Values estimated by a neural network for materials that may not exist (not calculations).

Calculations on In0.25Al0.75As0.5P0.5/In0.1875Al0.25Ga0.5625As0.9375Sb0.0625 on GaSb(110) with ML-HSE06 + spin-orbit coupling (remark: this method failed a lab check) yield a ΔEv (In0.25Al0.75As0.5P0.5 relative to In0.1875Al0.25Ga0.5625As0.9375Sb0.0625) of -0.40 eV. Calculations on the In0.125Al0.8125Ga0.0625As0.4375P0.5625/AlAs heterojunction on AlAs0.125P0.875(001) with ML-HSE06 + spin-orbit coupling (remark: this method failed a lab check) yield a ΔEv (In0.125Al0.8125Ga0.0625As0.4375P0.5625 relative to AlAs) of -0.18 eV. With ML-HSE06 + spin-orbit coupling, we obtain for the ZnCdTe (Zn content 62.5%)/InAsP (P content 87.5%) heterojunction on InP(001) (remark: this method failed a lab check) a ΔEv (Zn0.625Cd0.375Te relative to InAs0.125P0.875) of 0.59 eV. With ML-HSE06 + spin-orbit coupling, we obtain for the InPSb (Sb content 50%)/In0.5Al0.5As0.75Sb0.25 heterojunction on GaSb(001) (remark: this method failed a lab check) a ΔEv (InP0.5Sb0.5 relative to In0.5Al0.5As0.75Sb0.25) of 0.24 eV. Calculations on the AlP/In0.125Al0.1875Ga0.6875As heterojunction on GaAs0.5625P0.4375(001) with ML-HSE06 + spin-orbit coupling (remark: this method failed a lab check) yield a ΔEv (AlP relative to In0.125Al0.1875Ga0.6875As) of -1.07 eV. With ML-HSE06 + spin-orbit coupling, we obtain for the In0.9375Ga0.0625P0.5625Sb0.4375/In0.6875Ga0.3125As0.6875P0.3125 heterojunction on InAs0.375P0.625(001) (remark: this method failed a lab check) a ΔEv (In0.9375Ga0.0625P0.5625Sb0.4375 relative to In0.6875Ga0.3125As0.6875P0.3125) of 0.42 eV. Calculations on the GaAsSb (Sb content 43.75%)/Si0.6875Ge0.28125Sn0.03125 heterojunction on Si0.75Ge0.25(001) with ML-HSE06 + spin-orbit coupling (remark: this method failed a lab check) yield a ΔEv (GaAs0.5625Sb0.4375 relative to Si0.6875Ge0.28125Sn0.03125) of 0.63 eV. With ML-HSE06 + spin-orbit coupling, we obtain for the Al0.375Ga0.625As0.875P0.125/InAlAs (In content 68.75%) heterojunction on GaSb(001) (remark: this method failed a lab check) a ΔEv (Al0.375Ga0.625As0.875P0.125 relative to In0.6875Al0.3125As) of 0.20 eV. Calculations on the Hg0.3125Zn0.4375Cd0.25Se0.625Te0.375/Sb heterojunction on In0.85Ga0.15As(110) with ML-HSE06 + spin-orbit coupling (remark: this method failed a lab check) yield a ΔEv (Hg0.3125Zn0.4375Cd0.25Se0.625Te0.375 relative to Sb) of -0.87 eV. With ML-HSE06 + spin-orbit coupling, we obtain for ZnTe/Al0.25Ga0.75As0.25Sb0.75 on Zn0.5Cd0.3125Mg0.1875Te(001) (remark: this method failed a lab check) a ΔEv (ZnTe relative to Al0.25Ga0.75As0.25Sb0.75) of -0.57 eV. Calculations on GaN/In0.0625Al0.9375N on GaN(10−10) with ML-HSE06 + spin-orbit coupling (remark: this method failed a lab check) yield a ΔEv (GaN relative to In0.0625Al0.9375N) of 0.55 eV. With ML-HSE06 + spin-orbit coupling, we obtain for InP/GaP0.125Sb0.875 on GaAs(001) (remark: this method failed a lab check) a ΔEv (InP relative to GaP0.125Sb0.875) of -1.24 eV. Calculations on the InGaAs (In content 93.75%)/In0.75Al0.25As0.75Sb0.25 heterojunction on InAs0.6875Sb0.3125(001) with ML-HSE06 + spin-orbit coupling (remark: this method failed a lab check) yield a ΔEv (In0.9375Ga0.0625As relative to In0.75Al0.25As0.75Sb0.25) of -0.07 eV. With ML-HSE06 + spin-orbit coupling, we obtain for the CdS/AlAsSb (Sb content 50%) heterojunction on GaSb(001) (remark: this method failed a lab check) a ΔEv (CdS relative to AlAs0.5Sb0.5) of -1.36 eV. Calculations on the HgCdTe (Hg content 68.75%)/HgCdTe (Hg content 62.5%) heterojunction on CdTe(001) with ML-HSE06 + spin-orbit coupling (remark: this method failed a lab check) yield a ΔEv (Hg0.6875Cd0.3125Te relative to Hg0.625Cd0.375Te) of 0.02 eV. Calculations on the InAlP (In content 68.75%)/AlGaAs (Al content 62.5%) heterojunction on GaAs0.8125Sb0.1875(001) with ML-HSE06 + spin-orbit coupling (remark: this method failed a lab check) yield a ΔEv (In0.6875Al0.3125P relative to Al0.625Ga0.375As) of -0.32 eV. With ML-HSE06 + spin-orbit coupling, we obtain for the GaAsP (P content 75%)/Al0.125Ga0.875As0.4375P0.5625 heterojunction on GaAs(110) (remark: this method failed a lab check) a ΔEv (GaAs0.25P0.75 relative to Al0.125Ga0.875As0.4375P0.5625) of 0.02 eV. With ML-HSE06 + spin-orbit coupling, we obtain for the In0.1875Ga0.8125As0.5625P0.4375/InGaAs (In content 12.5%) heterojunction on InP(001) (remark: this method failed a lab check) a ΔEv (In0.1875Ga0.8125As0.5625P0.4375 relative to In0.125Ga0.875As) of -0.11 eV. With ML-HSE06 + spin-orbit coupling, we obtain for the AlSb/GaPSb (Sb content 93.75%) heterojunction on InAs(110) (remark: this method failed a lab check) a ΔEv (AlSb relative to GaP0.0625Sb0.9375) of -0.38 eV. Calculations on In0.8125Al0.1875As0.4375P0.5625/Al0.6875Ga0.3125As on In0.625Al0.375P(001) with ML-HSE06 + spin-orbit coupling (remark: this method failed a lab check) yield a ΔEv (In0.8125Al0.1875As0.4375P0.5625 relative to Al0.6875Ga0.3125As) of 0.12 eV. Calculations on In0.4375Al0.1875Ga0.375As0.5Sb0.5/Al0.625Ga0.375As0.5Sb0.5 on In0.75Ga0.25As(110) with ML-HSE06 + spin-orbit coupling (remark: this method failed a lab check) yield a ΔEv (In0.4375Al0.1875Ga0.375As0.5Sb0.5 relative to Al0.625Ga0.375As0.5Sb0.5) of 0.25 eV. Calculations on the GaAs/AlGaAs (Al content 25%) heterojunction on In0.125Al0.875As(001) with ML-HSE06 + spin-orbit coupling (remark: this method failed a lab check) yield a ΔEv (GaAs relative to Al0.25Ga0.75As) of 0.15 eV. Calculations on the InGaAs (In content 68.75%)/GaAsSb (Sb content 12.5%) heterojunction on GaAs(001) with ML-HSE06 + spin-orbit coupling (remark: this method failed a lab check) yield a ΔEv (In0.6875Ga0.3125As relative to GaAs0.875Sb0.125) of 0.04 eV. With ML-HSE06 + spin-orbit coupling, we obtain for the In0.625Al0.375As0.25P0.75/ZnSe heterojunction on GaAs(001) (remark: this method failed a lab check) a ΔEv (In0.625Al0.375As0.25P0.75 relative to ZnSe) of 0.49 eV. With ML-HSE06 + spin-orbit coupling, we obtain for Si0.09375Ge0.90625/ZnS0.375Se0.625 on Ge(110) (remark: this method failed a lab check) a ΔEv (Si0.09375Ge0.90625 relative to ZnS0.375Se0.625) of 1.67 eV. With ML-HSE06 + spin-orbit coupling, we obtain for the Ge/ZnSeTe (Te content 37.5%) heterojunction on In0.75Ga0.25P(001) (remark: this method failed a lab check) a ΔEv (Ge relative to ZnSe0.625Te0.375) of 1.00 eV. With ML-HSE06 + spin-orbit coupling, we obtain for CdS0.625Te0.375/Hg0.5625Cd0.4375S0.75Te0.25 on ZnTe(001) (remark: this method failed a lab check) a ΔEv (CdS0.625Te0.375 relative to Hg0.5625Cd0.4375S0.75Te0.25) of 0.00 eV. Calculations on the AlAsP (P content 87.5%)/InGaAs (In content 81.25%) heterojunction on GaSb(110) with ML-HSE06 + spin-orbit coupling (remark: this method failed a lab check) yield a ΔEv (AlAs0.125P0.875 relative to In0.8125Ga0.1875As) of -0.41 eV. With ML-HSE06 + spin-orbit coupling, we obtain for the SiGe (Ge content 53.125%)/SiGe (Ge content 18.75%) heterojunction on Si(001) (remark: this method failed a lab check) a ΔEv (Si0.46875Ge0.53125 relative to Si0.8125Ge0.1875) of 0.36 eV. Calculations on the ZnMgS (Zn content 37.5%)/MgS heterojunction on Zn0.25Mg0.75S(110) with ML-HSE06 + spin-orbit coupling (remark: this method failed a lab check) yield a ΔEv (Zn0.375Mg0.625S relative to MgS) of 0.40 eV. Calculations on the InGaAs (In content 43.75%)/In0.375Al0.375Ga0.25As heterojunction on InP(001) with ML-HSE06 + spin-orbit coupling (remark: this method failed a lab check) yield a ΔEv (In0.4375Ga0.5625As relative to In0.375Al0.375Ga0.25As) of 0.18 eV. Calculations on the AlGaN (Al content 18.75%)/ZnO heterojunction on In0.375Ga0.625N(0001) with ML-HSE06 + spin-orbit coupling (remark: this method failed a lab check) yield a ΔEv (Al0.1875Ga0.8125N relative to ZnO) of -0.01 eV.